Estimates from a network trained on simulations for real and hypothetical materials (not calculations):

Compound & Symmetry & Theory & Minimum unscreened plasma energy over polarizations [eV] \\
\hline
hexagonal Bi$_{3}$NiIr$_{2}$Sc$_{3}$ & P-62m & ML-DFT (r2SCAN) & 2.0 \\